According to ML-r2SCAN+rVV10, P63/mmc WB2(0001) on P-3m1 SnS2(0001) (remark: this method failed a lab check) has a W_sep of 3.4 J m-2.
At the ML-r2SCAN+rVV10 level, a-Cu47Si43H10 (mass density 2.543 g cm⁻³) (remark: a learned potential made the glass) shows a modulus of elasticity of 127 GPa.
According to ML-r2SCAN+rVV10, B6O(0001) covered by CaF2(110) (remark: this method failed a lab check) has a W_sep of 0.9 J m-2.
According to ML-r2SCAN+rVV10, monolayer HfSe2 on Ir(100) has a work of adhesion W_adh for rigid separation of 1.5 J m-2.
According to ML-r2SCAN with HSE06 band edges, the GaAs(001)/V3Ir interface (remark: this method failed a lab check) has a Schottky barrier to the conduction band of 0.7 eV.
According to ML-r2SCAN+rVV10 with HSE06 band edges, SnO monolayer contacted by TaC(100) (remark: this method failed a lab check) has a Schottky barrier to the conduction band of 1.3 eV.
At the ML-r2SCAN+rVV10 level, BiCd3Br3 (I-4m2) shows a G of 6 GPa.
At the ML-DFT-r2SCAN level, amorphous 81.3SnO2·7In2O3·11.8WO3 (remark: a learned potential made the glass) shows a zero-frequency dielectric constant of 15.
At the ML-DFT-r2SCAN level, amorphous Si65Al26Ti9 oxynitride with 8% N (remark: a learned potential made the glass) shows an energy of formation (E_form) of -2.8 eV/atom.
At the ML-DFT-r2SCAN level, K3Tl2Sb5Mo10O40 (C2, no. 5) (at 300 K) shows a κ_lat without phonon-isotope scattering of 0.7 W/(m K).
According to ML-DFT-r2SCAN, La3Ti3Ga6Rh4 (Pmm2, no. 25) has a resistivity ρ at 300 K of 126 μΩ-cm.
According to ML-DFT-HSE06, BaSr2SiO5 (Immm, no. 71) has an estimated energy band gap of 5.2 eV.
According to ML-DFT-r2SCAN, the diamond(001)/WB2 interface has an energy per unit interface area of 4.3 J m-2.
According to ML-r2SCAN+rVV10 with HSE06 band edges, monolayer arsenene on ZrN(100) (remark: this method failed a lab check) has a Schottky barrier to the conduction band of 0.3 eV.
According to ML-r2SCAN with HSE06's shift, amorphous 23.2B2O3·17.6Al2O3·31ZnO·28.2SiO2 (remark: a learned potential made the glass; this method failed a lab check) has an estimated Tauc bandgap Eg of 5.1 eV.
According to ML-DFT-r2SCAN, Hf2In2Si3NiGe3 (I4mm) has an estimated energy band gap of 0.0 eV.
According to ML-r2SCAN+rVV10, the (10-1) surface of AgAu5Se3 (P-1) has an electron work function of 5.2 eV.
At the ML-DFT-r2SCAN level, Zn and Ti on each other's sites in TiZn8 (I4/mmm) (charge: 0) shows a defect formation energy E_form of a closely spaced antisite pair of 1.1 eV.
According to ML-r2SCAN+rVV10, Sc2TeS2 (Immm) (remark: without LO-TO splitting) has a highest Γ-point phonon frequency of 337 1/cm.
According to ML-r2SCAN+rVV10, Cs3La2 (C2/c, no. 15) has a Drude plasma energy ħΩ_p of 1.2 eV.
At the ML-r2SCAN+rVV10 with HSE06 band edges level, Mo(110) bonded to B2O3(01−11) shows a Schottky barrier to the conduction band of 3.2 eV.
According to an ML model of the study of a defect (r2SCAN, against HSE06's band edges), As on Si's site in SiO2 (P43212) (remark: further charges may be stable) has a defect formation energy E_f (EF at midgap, most favorable chemical potentials) of 1.7 eV.
According to ML-r2SCAN+rVV10, a-Hf0.87Ga0.13O1.632N0.202 (remark: a learned potential made the glass) has a mass density of 9.2 g/cm³.
At the ML-DFT-r2SCAN level, CaSrZn2O2Se2 (P3m1, no. 156) shows a static k value of 11.